Learned estimates of DFT results for real and hypothetical materials

When amorphous Ru25As10S65 is calculated with ML-r2SCAN+D3 (remark: a learned potential made the glass), the predicted band gap (tail states excluded) is 1.78 eV. When the K–SiGe(100) interface is calculated with ML-r2SCAN meta-GGA, the areal energy density of the interface is 0.16 J/m2. We ran ML-r2SCAN meta-GGA on Ho₂MgSn₂ (P4/mbm) and found that its electron-phonon resistivity at 300 K is 35.7 micro-ohm cm. We ran ML-r2SCAN with hybrid band edges on the B₀.₈Mg₀.₂O₁.₂N₀.₁₃/ML MoTe₂ heterojunction (remark: a learned potential made the glass; this method failed a lab check) and found that its conduction band offset (B₀.₈Mg₀.₂O₁.₂N₀.₁₃ relative to MoTe₂) is 2.68 eV. When In₀.₄₁Ga₀.₃Fe₀.₂₉ amorphous alloy is calculated with ML-r2SCAN+rVV10 (remark: a learned potential made the glass), the modulus of elasticity is 65 GPa. When NaAlGe₂O₆ (C2/c) is calculated with ML-r2SCAN+U and HSE06, the static dielectric constant is 8.4. When MgGa₂GeO₆ (R3̄m) is calculated with ML-r2SCAN meta-GGA, the conduction-band effective mass is 0.30 m0. We ran ML-HSE06 on a learned potential's paths on strontium vacancy migration in Sr₅Sb₃F (I4/mcm) (ion charge: 2, path: the easiest) and found that its activation energy for migration is 0.75 eV. When amorphous lanthanum zirconium oxynitride (La₀.₉₁Zr₀.₀₉O₁.₃₂₄N₀.₁₄₇) is calculated with ML-r2SCAN+rVV10 (remark: a learned potential made the glass), the formation energy E_f is -3.41 eV atom⁻¹. We ran ML-r2SCAN meta-GGA on CdAl₂O₄ (Pnma) and found that its predicted electronic band gap is 3.38 eV. We ran ML-r2SCAN+U on Cu₂MnTi₃(PO₄)₆ (P1) (temp. 300 K) and found that its isotopically pure κph is 1.45 W/mK. We ran ML-r2SCAN+U and HSE06 on MgTlF₅ (C2/c) and found that its static dielectric constant is 8.0.